Surrogate-model predictions

crystal & symmetry & case & functional & result \\
\hline
HfO2 & P21/c & As migration by the interstitial mechanism, monoclinic, charge +5 & estimated HSE06 & migration barrier 2.83 eV \\
MgO (magnesia) & Fm-3m, no. 225 & pair made of a C atom occupying an O lattice site and a Hf atom occupying a Mg lattice site & ML-estimated HSE06 & binding energy (positive if they attract) (Fermi level at the conduction band's bottom) 1.19 eV \\
rhombohedral lanthanum aluminum oxide & - & pair made of a F atom occupying an O lattice site and a Mo atom occupying a La lattice site & estimated HSE06 & binding energy (positive if they attract) (F_O(+1) + Mo_La(+2) → F_O–Mo_La(+3)) -0.09 eV \\
wurtzite gallium(III) nitride & P6$_{3}$mc, no. 186 & pair made of a P atom occupying a N lattice site and Cu at an interstitial site & ML-HSE06 & binding energy (positive if they attract) (Fermi level at the conduction band's bottom) 0.49 eV \\